Machine-learning estimates, not calculations

Task: estimate the ML-predicted r2SCAN+rVV10 result for cubic NaBr (110) with a delafossite PtCoO2 (11-20) overlayer (remark: this method failed a lab check: work of separation).
Answer: W_sep 0.68 J/m^2

Task: estimate the ML-predicted r2SCAN+rVV10 result for orthorhombic InPO4 (010) with a hexagonal PtSn (10-10) overlayer (remark: this method failed a lab check: work of separation).
Answer: W_sep 0.85 J/m^2

Task: estimate the ML-predicted r2SCAN+rVV10 result for P6/mmm NbAu2(10-11) on R-3m RbHoO2(10-11) (remark: this method failed a lab check: work of separation).
Answer: W_sep 1.17 J/m^2

Q: What does ML-predicted r2SCAN+rVV10 give for I4/mmm TaNi2(001) on Fm-3m NiSi2(110)?
A: The W_sep is 4.07 J/m^2.

Q: What does ML-predicted r2SCAN+rVV10 give for SiO2 (001) [I-42d] with an aragonite-type NdBO3 (101) overlayer?
A: The W_sep is 2.21 J/m^2.

Q: What does ML-predicted r2SCAN+rVV10 give for I-4 Ni3P(110) on Fm-3m KBr(100) (remark: this method failed a lab check: work of separation)?
A: The W_sep is 0.43 J/m^2.

Q: What does ML-predicted r2SCAN+rVV10 give for body-centered tetragonal In (110) with a rhombohedral Ni3C (11-23) overlayer?
A: The W_sep is 2.58 J/m^2.

Task: estimate the ML-predicted r2SCAN+rVV10 result for C49 ZrSi2 (010) with a cubic TiRu (100) overlayer.
Answer: W_sep 5.06 J/m^2

Task: estimate the ML-predicted r2SCAN+rVV10 result for Fm-3m AcH2(110) on Fm-3m Ir(100).
Answer: W_sep 2.55 J/m^2

Task: estimate the ML-predicted r2SCAN+rVV10 result for orthorhombic NbB (001) with a fcc Co (111) overlayer.
Answer: W_sep 4.26 J/m^2

Task: estimate the ML-predicted r2SCAN+rVV10 result for loellingite FeAs2 (001) with a cubic RbF (100) overlayer.
Answer: W_sep 0.55 J/m^2

Task: estimate the ML-predicted r2SCAN+rVV10 result for cubic AlAs (110) with a rhombohedral CaCN2 (11-20) overlayer.
Answer: W_sep 1.18 J/m^2

Task: estimate the ML-predicted r2SCAN+rVV10 result for hexagonal TaSi2 (0001) with an orthorhombic Ru5Si3 (100) overlayer.
Answer: W_sep 4.92 J/m^2

Q: What does ML-predicted r2SCAN+rVV10 give for Pd (111)/Sr-terminated SrVO3 (001) (remark: this method has passed no lab check, and failed one on pairs that react)?
A: The W_sep is 1.5 J/m^2.

Task: estimate the ML-predicted r2SCAN+rVV10 result for cubic SrO (100) with a tetragonal TaAs (001) overlayer (remark: this method failed a lab check: work of separation).
Answer: W_sep 0.84 J/m^2

Q: What does ML-predicted r2SCAN+rVV10 give for tetragonal Nb3Si2 (100) with a fcc Pd (111) overlayer?
A: The W_sep is 4.49 J/m^2.

Task: estimate the ML-predicted r2SCAN+rVV10 result for cubic C (110) with a rhombohedral RbTmO2 (10-14) overlayer.
Answer: W_sep 1.14 J/m^2

Task: estimate the ML-predicted r2SCAN+rVV10 result for rhombohedral HgIn (01-12) with a cubic LiZn (110) overlayer.
Answer: W_sep 1.56 J/m^2

Q: What does ML-predicted r2SCAN+rVV10 give for Pm-3m TmIn3(100) on Fm-3m TaC(100)?
A: The W_sep is 2.21 J/m^2.

Q: What does ML-predicted r2SCAN+rVV10 give for Pm-3n Nb3Te(111) on Fd-3m LaMg2(111)?
A: The W_sep is 2.3 J/m^2.

Q: What does ML-predicted r2SCAN+rVV10 give for P2/c GdTaO4(11-1) on Cmmm CdUO4(010)?
A: The W_sep is 1.19 J/m^2.

Task: estimate the ML-predicted r2SCAN+rVV10 result for cubic RbBr (100) with a rhombohedral LiPb (10-11) overlayer (remark: this method failed a lab check: work of separation).
Answer: W_sep 0.3 J/m^2

Q: What does ML-predicted r2SCAN+rVV10 give for rhombohedral LiPb (11-20) with a cubic Sr3SnO (100) overlayer?
A: The W_sep is 1.15 J/m^2.

Q: What does ML-predicted r2SCAN+rVV10 give for cubic BaZrO3 (110) with a cubic ZnAl2O4 (110) overlayer?
A: The W_sep is 2.87 J/m^2.